Calculated results with some random noise added

crystal	symmetry	case	functional	remark	result
sapphire (Al2O3)	-	Cl on O's site next to a vacancy of O	approximate HSE06	the host may rearrange around Cl_O–v_O(-1); the host may rearrange around Cl_O–v_O(-2); a lower state of Cl_O–v_O(-2) may be missing	ε(-1/-2) referenced to the valence band edge 7.93 eV
diamond (C)	-	Al_C-Si_C pair	approximate HSE06	-	binding energy for Al_C(+1) + Si_C(0) → Al_C–Si_C(+1) 0.76 eV
BN	F-43m	-3 state of the Ga_B-V_B pair, zinc-blende	approximate r2SCAN	-	migration barrier (in all three dimensions) 3.29 eV
rutile GeO2	P42/mnm	complex of Sb at a Ge site and a missing Ge atom	approximate HSE06	the host may rearrange around Sb_Ge–v_Ge(0)	ε(0/-2) referenced to the valence band edge 1.35 eV
bixbyite Sc2O3	-	K on interstitial sites with charge +1	approximate r2SCAN	-	migration barrier (in all three dimensions) 1.96 eV
wurtzite AlN	-	Ga on Al's site next to S on N's site	approximate HSE06	-	binding energy of the pair in charge state +1 -0.3 eV
hafnon (HfSiO4)	-	Y-on-Hf substitution directly beside the Al_Si substitutional defect	approximate HSE06	-	transition level above valence band (-1/-2) 0.87 eV
monoclinic ZrO2	-	Ti substituting for Zr beside a Si atom occupying a Zr site	approximate HSE06	-	E_C − ε(+1/0) 4.6 eV
polar orthorhombic HfO2	-	Nb(Hf) diffusing via V(Hf) in the -3 charge state	approximate HSE06	The r2SCAN search in the smaller supercell gave a path whose top lies 0.3 eV above this path's highest saddle in that same cell	kinetic barrier to long-range diffusion (along [0 0 1]) 2.73 eV
HfZrO4	Pc	1NN complex of Ta on the Hf sublattice with the V_O defect, an ordered alloy	approximate HSE06	-	binding energy (attraction positive) for Ta_Hf(+1) + v_O(0) → Ta_Hf–v_O(+1) 0.29 eV
wurtzite GaN	P63mc	Zn occupying one Ga site directly beside a vacancy on the N sublattice	approximate HSE06	-	defect-pair binding energy for Zn_Ga(-1) + v_N(+1) → Zn_Ga–v_N(0) 0.64 eV
cassiterite (SnO2)	-	In on Sn's site next to In on Sn's site	approximate HSE06	-	binding energy (attraction positive) for In_Sn(-1) + In_Sn(0) → In_Sn–In_Sn(-1) 0.14 eV
Si-I	-	As on Si's site next to Pt on Si's site	approximate HSE06	-	charge-neutral pair binding energy 1.06 eV
c-In2O3	-	substitutional C on the O site in the first coordination shell of Sn substituting for In	approximate HSE06	C_O–Sn_In(+7) has rearranged away from the named sites; C_O–Sn_In(+7) may not be converged; C_O(+6) may not be converged	binding energy (positive if they attract) (C_O(+6) + Sn_In(+1) → C_O–Sn_In(+7)) -2.04 eV
α-quartz SiO2	-	C_Si-F_i complex	approximate HSE06	some electrons of C_Si–F_i(-3) may be the host's own; C_Si–F_i(-3) may not be converged; C_Si–F_i can rearrange into a lower defect	thermodynamic -2/-3 level above the valence band 7.56 eV
β-Ga2O3	C2/m	single Hf atom replacing Ga and one Si atom in place of a host Ga atom on neighbouring sites	approximate HSE06	-	Fermi-level-dependent binding energy at mid-gap 0.08 eV